ML-DFT (r2SCAN) predicts that Ca26TiAl28Fe2Pd (space group C2221) has a ZPE of 34 meV/atom.
ML-DFT (r2SCAN) gives Sn3Ir4Ta4 (space group I-43m) a ZPE of 26 meV/atom.